These calculated values have been blurred a little, so none is exact

When interstitial H immediately neighbouring one Ta atom in place of a host Hf atom in monoclinic HfO2 is calculated with approximate HSE06, the transition level below conduction band (+2/0) is 2.03 eV.